Machine-learning estimates, not calculations

rhombohedral LaAlO3 (R-3c), Be on La's site next to Ge on Al's site by ML-HSE06 => binding energy (positive if they attract) (Be_La(+1) + Ge_Al(+1) → Be_La–Ge_Al(+2)) 0.09 eV
hexagonal La<sub>2</sub>O<sub>3</sub> (P-3m1), Na<sub>La</sub>–Te<sub>O</sub> pair by surrogate HSE06 => binding energy (positive if they attract) (between neutral defects) 3.39 eV
4H-SiC, S<sub>C</sub>–Sb<sub>C</sub> pair by surrogate HSE06 => binding energy (positive if they attract) (between neutral defects) 0.07 eV
monoclinic Ga<sub>2</sub>O<sub>3</sub>, C<sub>Ga</sub>–Li<sub>i</sub> pair by estimated HSE06 => binding energy (positive if they attract) (Fermi level at the host's own trapped hole's level) 0.19 eV
β-Si3N4 (P63/m), Be on Si's site next to In on Si's site by surrogate HSE06 => binding energy (positive if they attract) (Be_Si(-1) + In_Si(-1) → Be_Si–In_Si(-2)) -0.17 eV
zinc-blende GaP (F-43m), Be<sub>Ga</sub>–Cr<sub>i</sub> pair by ML-predicted HSE06 => binding energy (positive if they attract) (between neutral defects) 2.16 eV
wurtzite ZnO, Al<sub>Zn</sub>–C<sub>O</sub> pair by ML-estimated HSE06 => binding energy (positive if they attract) (Al_Zn(+1) + C_O(+4) → Al_Zn–C_O(+5)) -1.78 eV
α-quartz SiO2 (P3221), interstitial Cr next to interstitial O by estimated HSE06 => binding energy (positive if they attract) (Fermi level at the conduction band's bottom) 0.32 eV
alpha-Al2O3 (R-3c), interstitial Cu next to interstitial Cu by surrogate HSE06 => binding energy (positive if they attract) (between neutral defects) 2.69 eV
m-ZrO<sub>2</sub>, Cl<sub>O</sub>–Lu<sub>Zr</sub> pair by estimated HSE06 => binding energy (positive if they attract) (Cl_O(+1) + Lu_Zr(-1) → Cl_O–Lu_Zr(0)) 0.48 eV
diamond-cubic Ge (Fd-3m), C on Ge's site next to O on Ge's site by ML-predicted HSE06 => binding energy (positive if they attract) (Fermi level at the conduction band's bottom) 0.8 eV
rutile SnO2 (P42/mnm), C on O's site next to interstitial Na by ML-HSE06 => binding energy (positive if they attract) (between neutral defects) 1.22 eV